Surrogate-model predictions for known or invented materials.

film of Mo(110) on SnO2(101) / ML-r2SCAN+rVV10 with HSE06 band edges / n-type barrier height: -0.31 eV